Machine-learning estimates, not calculations

1. MgO (space group Fm-3m), nearest-neighbor pair of a vacant Mg site and a Zr atom occupying a Mg site: ML-predicted HSE06 (remark: shallow levels aren't counted) transition level above valence band (0/-1) 5.58 eV